Rough figures, taken from calculations and perturbed at random

approximate HSE06 run on monoclinic HfO2 (space group P21/c), missing O atom beside a C atom occupying an O site finished: binding energy (positive if they attract) (C_O(-2) + v_O(+1) → C_O–v_O(-1)) = 1.08 eV